Values estimated by a neural network for possibly hypothetical materials (not calculations)

In3RhSc12 [P4/mmm, tetragonal] by ML-DFT (r2SCAN) => cohesive energy 4.20 eV/atom